Properties predicted by machine learning for materials that may not exist (not calculations)

LiMnCl4 (space group P-1) by ML-r2SCAN+U+rVV10 => bulk modulus 21.8 GPa
orthorhombic NaLaTi2S6 (space group Pmn21) by ML-DFT-HSE06 => estimated band gap 1.20 eV
a-SiO2/a-HfO2 interface with Sc–Th oxide interlayer (cation ratio 75:25) by ML-DFT-r2SCAN (remark: a learned potential made the glass; this method failed a lab check; the HfO2 is largely crystalline) => threshold shift -0.186 V
GaAs/AlGaN (Al fraction 0.5625) heterojunction, strained to GaN (0001) by ML-HSE06 + SOC (remark: this method failed a lab check) => electron barrier from the first layer into the second 0.65 eV